Machine-learning estimates for known or invented materials (not calculations)

formula & space group & method & root mean square (RMS) electron velocity on the Fermi surface [×10⁵ m/s] \\
\hline
Nb$_{12}$Al$_{3}$Sn & Pmmm, No. 47 & ML-r²SCAN & 2.22 \\
Fe$_{3}$Zn$_{2}$Al & P-42m, No. 111 & ML-r²SCAN & 5.33 \\